Machine-learning estimates for materials that may not exist (not first-principles results)

ML-r2SCAN gives orthorhombic Al11Ni4RhY5 (No. 25) an elastic constant (C44) of 60.2 GPa.
ML-r2SCAN predicts that IrAs3 (Im-3) has an elastic constant (C44) of 91.8 GPa.
ML-r2SCAN gives BaNiSi (Pnma) an elastic constant (C44) of 25.3 GPa.
ML-r2SCAN predicts that Hf4ZrSc3Hg4N6 (P-6m2) has an elastic constant (C44) of 47.7 GPa.
ML-r2SCAN predicts that V2Pd8Cu (C2/m) has an elastic constant (C44) of 92.7 GPa.
ML-r2SCAN predicts that cubic Co4MgY (No. 216) has an elastic constant (C44) of 40.6 GPa.
ML-r2SCAN predicts that hexagonal Ca2Pt10Rh11 (No. 187) has an elastic constant (C44) of 73.6 GPa.
ML-r2SCAN gives MnCo2Ga4 (Immm) an elastic constant (C44) of 72.6 GPa.
ML-r2SCAN gives Sr(AsF6)F (P-1) an elastic constant (C44) of 18.7 GPa.
ML-r2SCAN predicts that orthorhombic C2N2TiZr3 (No. 44) has an elastic constant (C44) of 180.4 GPa.
ML-r2SCAN predicts that trigonal HfO6SrW (No. 163) has an elastic constant (C44) of 41.9 GPa.
ML-r2SCAN gives monoclinic GeLa6Te5 (No. 12) an elastic constant (C44) of 47.6 GPa.
ML-r2SCAN gives monoclinic Al2BCrS6 (No. 15) an elastic constant (C44) of 52.6 GPa.
ML-r2SCAN predicts that Fe15Ti (Pm-3m) has an elastic constant (C44) of 87.9 GPa.
ML-r2SCAN gives cubic GeRhRuZn (No. 216) an elastic constant (C44) of 89.3 GPa.
ML-r2SCAN predicts that Cd2SiSe3O11 (P2/c) has an elastic constant (C44) of 25.4 GPa.
ML-r2SCAN+rVV10 predicts that Ba2Y5GeS5 (Cmcm) has an elastic constant (C44) of 31.8 GPa.
ML-r2SCAN gives orthorhombic K2P2S6 (No. 71) an elastic constant (C44) of 5.2 GPa.
ML-r2SCAN predicts that trigonal CaO6TiZr (No. 163) has an elastic constant (C44) of 44.0 GPa.
ML-r2SCAN predicts that Hf2RuGa3 (P63/mmc) has an elastic constant (C44) of 101.8 GPa.
ML-r2SCAN+U predicts that Sr2NpVO6 (P21/c) has an elastic constant (C44) of 73.1 GPa.
ML-r2SCAN+rVV10 gives monoclinic LiPaS4Tl2 (No. 3) an elastic constant (C44) of 18.1 GPa.
ML-r2SCAN gives trigonal InNOTi3 (No. 164) an elastic constant (C44) of 100.1 GPa.
ML-r2SCAN gives Cs3BSe3O12 (P21/c) an elastic constant (C44) of 9.5 GPa.
ML-r2SCAN predicts that tetragonal As4MnPd3Sr2 (No. 115) has an elastic constant (C44) of 36.7 GPa.
ML-r2SCAN gives Zr6Ni7Al16 (Fm-3m) an elastic constant (C44) of 113.8 GPa.
ML-r2SCAN predicts that tetragonal AsGa3Pt4Sr2 (No. 115) has an elastic constant (C44) of 36.7 GPa.
ML-r2SCAN gives rhombohedral Ba2Ca4O6S9Sb6 (No. 146) an elastic constant (C44) of 16.2 GPa.
ML-r2SCAN predicts that YSiBO5 (P31) has an elastic constant (C44) of 84.0 GPa.
ML-r2SCAN predicts that rhombohedral La3N8Ti5 (No. 166) has an elastic constant (C44) of 120.8 GPa.
ML-r2SCAN gives Sc4TeSe2 (Cmcm) an elastic constant (C44) of 24.0 GPa.
ML-r2SCAN+rVV10 and r2SCAN gives triclinic Cs5InN3Sb9Te22 (No. 2) an elastic constant (C44) of 8.6 GPa.